Estimates from a network trained on simulations for real and hypothetical materials

crystal; space group; system; theory; remark; E_vac − E_VBM [eV]
(110)-oriented InGaO3 surface; C2/c; from the bulk band edges; ML-r2SCAN; -; 7.01
(110)-oriented Mg2RuO4 surface; P4122; from the bulk band edges; ML-r2SCAN; -; 4.35
(0001)-oriented ScAl7P8 surface; P-3; from the bulk band edges; ML-r2SCAN; -; 5.37
UO2(OH)2; Cmce; (001) surface, from the bulk band edges; ML-HSE06; -; 8.16
Na4RuH6; P-4; (110) surface, from the bulk band edges; ML-HSE06; -; 4.05
(100)-oriented Sn2O(PO4)2 surface; Cmce; from the bulk band edges; ML-r2SCAN; -; 8.71
(110)-oriented LaNd3O6 surface; Pmn21; from the bulk band edges; ML-r2SCAN; 4f levels left out; 4.73
(001)-oriented Y3Bi3Sb2S12 surface; Immm; from the bulk band edges; ML-r²SCAN+rVV10; -; 5.61
(011)-oriented LaTa7O19 surface; Amm2; from the bulk band edges; ML-r2SCAN; -; 7.10
(100)-oriented RuSb2 surface; P21/c; from the bulk band edges; ML-HSE06; -; 4.76
(101)-oriented SrB2C2 surface; I4/mcm; from the bulk band edges; ML-HSE06; -; 4.14
NaPbAuF6; P42nm; (100) surface, from the bulk band edges; ML-r2SCAN; -; 7.46
(011)-oriented Ba3Gd2N4 surface; P212121; from the bulk band edges; ML-r2SCAN; -; 2.00
(010)-oriented ScSbO3 surface; C2/c; from the bulk band edges; ML-r2SCAN; -; 5.77
(116)-oriented Ba2Ca2As2O surface; I4/mmm; from the bulk band edges; ML-HSE06; -; 3.26
(001)-oriented In3AlN4 surface; Cm; from the bulk band edges; ML-r2SCAN; -; 4.93